Neither calculated nor measured, every value below is a machine-learned model's estimate of what the named method would find. Some random noise has been added.

Evaluating the binding energy (positive if they attract) (between neutral defects) for a C_i-Sc_i pair in zinc-blende SiGe (alloy with ordered site occupancy) with ML-estimated DFT-HSE06 gives 2.0 eV.
Estimated impurity-modified work of separation for the NiAl(110)/ZrC(001) boundary decorated with an amount of oxygen equivalent to 0.42 ML (remark: this method has passed no lab check, and failed one on pairs that react) (ML-estimated r²SCAN+rVV10): 0.82 J/m².
The ML-estimated DFT-r2SCAN energy of segregation (dopant at the optimal interface site minus dopant in the semiconductor) for one tin atom in place of a host Si atom in the interfacial region of ErBi (relaxed from COD 1539423)/Si(111) (remark: an idealized interface) is -0.65 eV.
Q: What is the ML-estimated DFT-HSE06 pairing energy for neutral pair from neutral constituents (positive if bound) for a pair made of titanium at an interstitial site and vanadium at an interstitial site in fluorite calcium difluoride? A: 0.69 eV.
For a substitutional Li impurity next to a substitutional Ag impurity (Li_Si–Ag_Si) in silicon-I, the E_b (neutral defects, positive = bound) at the ML-estimated DFT-HSE06 level of theory is about 2.3 eV.
The short answer is that the ML-estimated DFT-HSE06 pair binding energy (neutral pair from neutral constituents, isolated defects minus complex) for the (Be_Ti + Ta_i) complex in antiferrodistortive strontium titanium oxide is about 8.00 eV.
As for vanadium in an interstitial position neighboring C substituting for O in zinc monoxide, the pairing energy (positive means attraction) for neutral defects with ML-estimated DFT-HSE06 comes out at 4.76 eV.
Within the ML-estimated DFT-r2SCAN approximation, the dopant segregation energy for sulfur substituting for Si placed at the VGe2-on-Si(110) interface (remark: an idealized interface) takes the value -2.9 eV.
We consider a single manganese interstitial at the plane of contact between Mo and Si(001) (remark: an idealized interface), for which the ML-estimated DFT-r2SCAN segregation energy per dopant atom is -2.09 eV.
This section concerns In(101) on Ta2C(0001) with sulfur at 0.38 monolayer coverage between them (remark: not checked against measurements), whose relaxed separation work (lower of the values for leaving the impurity on the film or on the substrate) in ML-estimated DFT-r2SCAN is about 1.24 J/m².
In the case of the manganese–platinum complex (Mn<sub>i</sub>–Pt<sub>i</sub>) in cassiterite (tin dioxide), the binding energy (positive if they attract) (between neutral defects) from ML-estimated DFT-HSE06 is 0.3 eV.
Evaluating the interfacial segregation energy for an extra chlorine atom between lattice sites at the interface between Eu (bcc) and SiGe(001) (remark: an idealized interface) with ML-estimated DFT-r2SCAN gives about -7.6 eV.
Entry for the complex formed when a single vanadium interstitial joins a cluster of three Bi substituted next to a vacancy in silicon: ML-estimated DFT-HSE06 interstitial trapping energy (energy before capture minus energy after, neutral charge states throughout) = about 1.34 eV.
Method: ML-estimated DFT-HSE06; property: defect-pair binding energy (all species neutral, positive for attraction); structure: the nearest-neighbour configuration of an adsorbed silver atom and the silicon-on-S substitution in WS2 monolayer; value: 2.70 eV.
